MoSSe monolayer (Se side down) contacted by Ni(100); ML-r2SCAN+rVV10; ideal work of separation (unrelaxed): 1.5 J m-2
GaS monolayer contacted by As(0001); ML-r2SCAN+rVV10; ideal work of separation (unrelaxed): 0.2 J m-2
MoSe$_2$ monolayer contacted by W(100); ML-r2SCAN+rVV10; ideal work of separation (unrelaxed): 2.1 J m-2
monolayer Bi2Te3 on Pt3Sn(111); ML-r2SCAN+rVV10; ideal work of separation (unrelaxed): 1.1 J m-2
monolayer PtSe2 on In(101); ML-r2SCAN+rVV10; ideal work of separation (unrelaxed): 0.6 J m-2
PtTe$_2$ monolayer contacted by ZrSiSe; ML-r2SCAN+rVV10; ideal work of separation (unrelaxed): 0.3 J m-2
SnSe$_2$ monolayer contacted by NbN(100); ML-r2SCAN+rVV10; ideal work of separation (unrelaxed): 2.3 J m-2
phosphorene monolayer contacted by Cu(110); ML-r2SCAN+rVV10; ideal work of separation (unrelaxed): 1.7 J m-2